{"formula": "hexagonal gallium telluride", "sg": "No. 194", "case": "substitutional antimony on the tellurium site", "xc": "ML-HSE06", "remark": "further charges may be stable", "acceptor level (0/−1) above Ev [eV]": 0.02}
{"formula": "cubic Ni2Sc2O7", "sg": "No. 227", "case": "substitutional aluminum on the scandium site", "xc": "ML-HSE06", "remark": "further charges may be stable", "acceptor level (0/−1) above Ev [eV]": 2.08}
{"formula": "monoclinic BaCa5O6", "sg": "No. 12", "case": "substitutional carbon on the oxygen site", "xc": "ML-r2SCAN with HSE06 band edges", "remark": "further charges may be stable", "acceptor level (0/−1) above Ev [eV]": 3.02}
{"formula": "tetragonal Ag2CdSnS4", "sg": "No. 121", "case": "substitutional aluminum on the tin site", "xc": "ML-DD-RSH-CAM", "remark": "further charges may be stable", "acceptor level (0/−1) above Ev [eV]": 0.25}